Estimated by a model fitted to DFT

R-3m RbHoO2(0001) on P63/mmc BN(0001); surrogate r2SCAN+rVV10; work of separation 0.2 J/m²
B2 ErMg(110) on cubic HfPdSn(100); surrogate r2SCAN+rVV10 (remark: this method failed a lab check: work of separation); work of separation 2.5 J/m²
cubic LuRh2(111) on D8m V5Si3(110); surrogate r2SCAN+rVV10; work of separation 5.1 J/m²
cubic Fe4N(100) on hexagonal Ti(0001); surrogate r2SCAN+rVV10; work of separation 4.7 J/m²
rhombohedral Bi(0001) on trigonal MgBe2N2(0001); surrogate r2SCAN+rVV10 (remark: this method failed a lab check: work of separation); work of separation 0.3 J/m²
cubic CoSi2(110) on fcc Au(111); surrogate r2SCAN+rVV10; work of separation 2.6 J/m²
Pm-3m Pd3Sn(100) on P-3m1 MgAl2C2(0001); surrogate r2SCAN+rVV10 (remark: this method failed a lab check: work of separation); work of separation 3 J/m²
P42/mnm TaO2(100) on I4/mmm ZrH2(101); surrogate r2SCAN+rVV10; work of separation 1.6 J/m²
cubic Co2MnGa(100) on cubic Ge(100); surrogate r2SCAN+rVV10 (remark: this method failed a lab check: work of separation); work of separation 3.6 J/m²
I-42m V3S(110) on I41md NbAs(001); surrogate r2SCAN+rVV10; work of separation 3.8 J/m²
tetragonal Sr2Nb5O9(001) on rhombohedral Y6WO12(11-20); surrogate r2SCAN+rVV10 (remark: this method failed a lab check: work of separation); work of separation 1.4 J/m²
Mg(0001)/Hf-terminated HfB2(0001) (aluminium diboride type); surrogate r2SCAN+rVV10 (remark: this method has passed no lab check, and failed one on pairs that react); work of separation 2.6 J/m²
cubic Laves phase HfMo2(111) on cubic Li2S(111); surrogate r2SCAN+rVV10 (remark: this method failed a lab check: work of separation); work of separation 1.3 J/m²
orthorhombic PtSi(011) on rock-salt TbAs(100); surrogate r2SCAN+rVV10; work of separation 1.5 J/m²
D03 Fe3Al(111) on AlB2-type YSi2(11-20); surrogate r2SCAN+rVV10; work of separation 3.5 J/m²
tetragonal Cr5B3(001) on rhombohedral NaInS2(10-14); surrogate r2SCAN+rVV10 (remark: this method failed a lab check: work of separation); work of separation 2.9 J/m²